formula  theory  remark  static dielectric constant ε$_{0}$
amorphous B74Si14Mo12 oxynitride with 32% N  ML-r2SCAN  a learned potential made the glass  5.5
amorphous P$_{20.1}$Zr$_{9.9}$O$_{70}$  ML-r2SCAN  a learned potential made the glass  8
amorphous Al$_{23.9}$Ti$_{13.4}$O$_{62.7}$  ML-r2SCAN  a learned potential made the glass  15
amorphous silver-tin (92 at.% Ag and 8 at.% Sn)  ML-r2SCAN  a learned potential made the glass  18
amorphous germanium-arsenic-selenium (15 at.% Ge, 62 at.% As and 23 at.% Se)  ML-r2SCAN  a learned potential made the glass  14
amorphous Si$_{19.7}$Ga$_{14.9}$Mg$_{1.8}$O$_{63.6}$  ML-r2SCAN  a learned potential made the glass  6.3
amorphous Hf29Sb25Se27Te19  ML-r2SCAN  a learned potential made the glass  25
amorphous Zn52In40Sn8 oxide  ML-r2SCAN  a learned potential made the glass  15